Values estimated by a neural network for materials that may not exist (not calculations):

Formula  Space group  Case  Functional  Remark  Result
GaAlTe2  C2/c  -  ML-r²SCAN+rVV10  -  shear modulus 12 GPa
Si2SeS3  Cm  Cl on Se's site  ML-HSE  further charges may be stable  transition level above valence band (+1/0) 1.8 eV
AgCd$_{2}$AlSe$_{2}$Te$_{2}$  Cm, #8  -  ML-r²SCAN+rVV10  -  hole mass 0.6 m_e
magnesium silicon oxynitride glass (Mg$_{0.72}$Si$_{0.28}$O$_{0.779}$N$_{0.334}$)  -  -  ML-r²SCAN with HSE06's shift  a learned potential made the glass; this method failed a lab check  estimated Tauc gap 4.1 eV
junction between GaSb and In$_{0.25}$Ga$_{0.75}$As$_{0.8125}$Sb$_{0.1875}$, (001) orientation, at the in-plane lattice constant of InAs$_{0.8125}$P$_{0.1875}$  -  -  ML-HSE06 + SOC  this method failed a lab check  electron barrier from the first layer into the second -0.8 eV
amorphous Co49Si19Hf18Sr14 oxide  -  -  ML-r²SCAN+rVV10  a learned potential made the glass  Young's modulus 85 GPa
In2O3  R-3c  (01-12) surface, from the bulk band edges  ML-HSE  -  ionization potential 7.2 eV
Co$_{2}$TaN$_{3}$  Cmc2$_{1}$, #36  -  ML-r²SCAN  -  hole mass 3.2 m_e
Hf$_{0.61}$Sr$_{0.17}$La$_{0.15}$Si$_{0.07}$O$_{1.75}$ glass  -  -  ML-r²SCAN+rVV10  a learned potential made the glass  formation energy -3.6 eV/atom
La$_{2}$Co$_{2}$CP$_{2}$  C2/m, #12  -  ML-HSE  -  estimated band gap 0.0 eV
alpha-bismuth tetratitanate  -  H interstitial (H$_{i}$)  ML-HSE  further charges may be stable  transition level above valence band (+1/0) 3.5 eV
tetragonal MnGa(101)/rhombohedral Al$_{2}$O$_{3}$(0001)  -  -  ML-r²SCAN+rVV10 with HSE06 band edges  this method failed a lab check  electron barrier 4.7 eV
Li2Si13C13  R3m  B on C's site, in the growth that favours it most  ML-r²SCAN with HSE06 band edges  further charges may be stable  formation energy with Fermi level in mid gap 1.0 eV
Sr$_{2}$InO$_{3}$Cl  P2$_{1}$/m, #11  -  ML-r²SCAN  -  bulk modulus 72 GPa
Sb(0001)/Hf-terminated orthorhombic perovskite-type SrHfO$_{3}$(010) interface  -  -  ML-r²SCAN+rVV10  this method failed a lab check  work of separation 0.4 J/m²
HfCuSb$_{2}$(001) slab  P4/nmm, #129  -  ML-r²SCAN  -  work function 4.7 eV